Machine-learning estimates, not calculations

At the ML-hybrid DFT (HSE06) level, a defect pair of a vanadium interstitial defect and an oxygen vacancy defect in β-gallium sesquioxide (remark: shallow levels aren't counted) shows a transition level above valence band (+1/0) of 3.83 eV.
According to ML-hybrid DFT (HSE06), the P_O–Ga_Ge pair in rutile germanium(IV) oxide (space group P42/mnm) (remark: shallow levels aren't counted) has a transition level above valence band (+2/0) of 1.82 eV.
At the estimated hybrid DFT (HSE06) level, a vacancy of Hf next to interstitial Ni in monoclinic HfO2 (space group P21/c) (remark: shallow levels aren't counted) shows a transition level above valence band (-1/-2) of 1.97 eV.
At the estimated hybrid DFT (HSE06) level, a defect pair of a fluorine interstitial defect and a vanadium substitutional in diamond (carbon) (remark: shallow levels aren't counted) shows a transition level above valence band (-1/-2) of 4.95 eV.